Q: What does an ML model of the study of adsorption in HSE06 (starting from r2SCAN's structures) give for the Al₁₄Mg₂VZn₇ (011̄3) surface (space group #164)?
A: The Ead of O using HSE06 is -1.71 eV.

Task: estimate the ML-r2SCAN with HSE06's shift result for amorphous Hf68Al32 oxynitride with 25% N (remark: a learned potential made the glass; this method failed a lab check).
Answer: predicted E_Tauc 3.98 eV

Q: What does ML-r2SCAN with HSE06 band edges give for substitutional N on the O site in AsO₅Sb (space group #19) (under the most favorable growth conditions for the defect) (remark: further charges may be stable)?
A: The formation energy with the Fermi level at midgap is 4.04 eV.

Task: estimate the ML-HSE06 + SOC result for Al0.25Ga0.75As/AlAs0.25P0.5Sb0.25 on GaAs(001) (remark: this method failed a lab check).
Answer: valence band offset ΔEv (positive if lower in AlAs₀.₂₅P₀.₅Sb₀.₂₅) 0.13 eV

Task: estimate the ML-DFT (r2SCAN) result for a Hf₅Si₃/Si (001) Schottky contact, with segregated Sb.
Answer: energy per unit interface area 1.08 J/m2

Q: What does ML-DFT (r2SCAN) give for PdAu2Ni4 (space group C2/m)?
A: The plasma energy ħω_p is 5.30 eV.

Q: What does ML-DFT (r2SCAN) give for MgAl2SnSb4 (space group I-4)?
A: The formation energy is -0.21 eV per atom.

Q: What does ML-DFT (r2SCAN) give for the MnPd (2 1 0) surface (space group #225)?
A: The E_vac − EF is 4.17 eV.

Task: estimate the ML-HSE06 + SOC result for the In₀.₆₈₇₅Ga₀.₃₁₂₅As₀.₇₅P₀.₂₅/ZnₓCd₁₋ₓSe (x = 0.5) heterojunction grown on InAs₀.₆₂₅P₀.₃₇₅(001) (remark: this method failed a lab check).
Answer: conduction band offset ΔEc (positive if lower in In₀.₆₈₇₅Ga₀.₃₁₂₅As₀.₇₅P₀.₂₅) 0.34 eV

Task: estimate the ML-DFT (r2SCAN) result for Eu₂PdS₄ (space group #139).
Answer: formation energy -1.50 eV per atom

Q: What does ML-r2SCAN, quasi-harmonic to first order give for MgMn₄S₅ (space group #139)?
A: The mean linear thermal expansion coefficient at 300 K from r2SCAN is 15.4 10⁻⁶/K.

Task: estimate the ML-r2SCAN+rVV10 result for amorphous Se₇₂Te₁₈As₁₀ (remark: a learned potential made the glass).
Answer: modulus of elasticity 14.1 GPa

Task: estimate the ML-DFT (r2SCAN) result for a ZrFe₂/CdS (101̄0) Schottky contact.
Answer: energy per unit interface area 0.51 J/m2

Q: What does ML-DFT (r2SCAN) give for C6N5 (space group P21/c)?
A: The predicted band gap is 1.91 eV.

Task: estimate the ML-DFT (r2SCAN) result for AgGa₄IrY₂ (space group #38).
Answer: formation energy -0.69 eV per atom

Q: What does ML-DFT (r2SCAN) give for RbAm2CuTe4 (space group Cmcm)?
A: The bulk modulus K is 32.3 GPa.